- Ti2La2O7 [C2/m], Ti vacancy, at the allowed chemical potentials that minimize its formation energy: ML-r²SCAN with HSE06 band edges (remark: further charges may be stable) formation energy with Fermi level in mid gap 4.33 eV
- Ta2LiAsO8 [P21/c], N substitutional on O, at the allowed chemical potentials that minimize its formation energy: ML-r²SCAN with HSE06 band edges (remark: further charges may be stable) formation energy with Fermi level in mid gap 3.83 eV
- AlLiSeS [Cc], Li vacancy, at the allowed chemical potentials that minimize its formation energy: ML-r²SCAN with HSE06 band edges (remark: further charges may be stable) formation energy with Fermi level in mid gap 0.22 eV
- GeSe2 [P21/c], Sr substitutional on Se, at the allowed chemical potentials that minimize its formation energy: ML-r²SCAN+rVV10 with HSE06 band edges (remark: further charges may be stable) formation energy with Fermi level in mid gap 1.93 eV
- InP [P63mc], Al on In's site: an ML model of the study of a defect (r²SCAN, against HSE06's band edges) (remark: further charges may be stable) defect's formation energy in mid-gap, under the growth that favours it 0.03 eV
- Pd2BaS4 [P21/m], N substitutional on S, at the allowed chemical potentials that minimize its formation energy: ML-r²SCAN with HSE06 band edges (remark: further charges may be stable) formation energy with Fermi level in mid gap 3.03 eV
- BiSb7Te12 [C2/m], O substitutional on Te, at the allowed chemical potentials that minimize its formation energy: ML-r²SCAN+rVV10 with HSE06 band edges (remark: further charges may be stable) formation energy with Fermi level in mid gap 1.37 eV
- SnMgCu2Te4 [I-42m], Sb substitutional on Sn, at the allowed chemical potentials that minimize its formation energy: ML-r²SCAN+rVV10 with HSE06 band edges (remark: further charges may be stable) formation energy with Fermi level in mid gap 0.78 eV